{"compound": "TbTmMnAsO6", "space_group": "P4mm", "method": "ML-r²SCAN+U and HSE06", "reflectance below the gap": 0.12}
{"compound": "CsTl3Br6 (cesium thallium bromide)", "space_group": "P21/c", "method": "ML-HSE06 hybrid DFT", "reflectance below the gap": 0.11}
{"compound": "Sr3Ca3Fe2Sb2O14", "space_group": "I4mm", "method": "ML-HSE06 hybrid DFT", "reflectance below the gap": 0.11}
{"compound": "Cd2Zn7O9 (cadmium zinc oxide)", "space_group": "Fdd2", "method": "ML-r²SCAN and HSE06", "reflectance below the gap": 0.12}
{"compound": "YAG", "space_group": "Ia-3d", "method": "ML-HSE06 hybrid DFT", "reflectance below the gap": 0.08}
{"compound": "CdNiPt2O6", "space_group": "Cmmm", "method": "ML-r²SCAN+U", "reflectance below the gap": 0.23}
{"compound": "BaCa2MnS4 (barium calcium manganese sulfide)", "space_group": "Cmcm", "method": "ML-HSE06 hybrid DFT", "reflectance below the gap": 0.14}
{"compound": "SnSO5", "space_group": "Pnna", "method": "ML-HSE06 hybrid DFT", "reflectance below the gap": 0.063}
{"compound": "CaLa2BiO6 (calcium lanthanum bismuth oxide)", "space_group": "R3", "method": "ML-HSE06 hybrid DFT", "reflectance below the gap": 0.13}
{"compound": "Ag2SrGeS4", "space_group": "I-42m", "method": "ML-HSE06 hybrid DFT", "reflectance below the gap": 0.17}
{"compound": "In2(CO3)3", "space_group": "P21/m", "method": "ML-r2SCAN meta-GGA", "reflectance below the gap": 0.066}
{"compound": "Sr3MgHfO6 (strontium magnesium hafnium oxide)", "space_group": "R-3c", "method": "ML-HSE06 hybrid DFT", "reflectance below the gap": 0.09}
{"compound": "spinel cadmium orthogermanate", "method": "ML-r2SCAN meta-GGA", "reflectance below the gap": 0.12}
{"compound": "KNiH3 (potassium nickel hydride)", "space_group": "Pm-3m", "method": "ML-HSE06 hybrid DFT", "reflectance below the gap": 0.16}
{"compound": "MnPd2O6", "space_group": "P-31m", "method": "ML-r²SCAN and r²SCAN+rVV10", "reflectance below the gap": 0.25}
{"compound": "monazite-type samarium phosphate", "method": "ML-HSE06 hybrid DFT", "reflectance below the gap": 0.08}
{"compound": "BaCo2GeO6", "space_group": "Pbcm", "method": "ML-r²SCAN+U and HSE06", "reflectance below the gap": 0.12}
{"compound": "YCd2AsSe2", "space_group": "R3m", "method": "ML-HSE06 hybrid DFT", "reflectance below the gap": 0.22}
{"compound": "CSeO5", "space_group": "F-43m", "method": "ML-HSE06 hybrid DFT", "reflectance below the gap": 0.055}
{"compound": "Sr2ThAl2Si9O25", "space_group": "P-1", "method": "ML-HSE06 hybrid DFT", "reflectance below the gap": 0.052}
{"compound": "Ge3O4", "space_group": "Pbcm", "method": "ML-HSE06 hybrid DFT", "reflectance below the gap": 0.14}
{"compound": "Be2YFeO6", "space_group": "Fm-3m", "method": "ML-r²SCAN+U and HSE06", "reflectance below the gap": 0.18}
{"compound": "Rb2WF6 (rubidium tungsten fluoride)", "space_group": "P-3m1", "method": "ML-r²SCAN+U and HSE06", "reflectance below the gap": 0.037}
{"compound": "Mn10Ga2Mo2O19 (manganese gallium molybdenum oxide)", "space_group": "P21", "method": "ML-r²SCAN+U and HSE06", "reflectance below the gap": 0.13}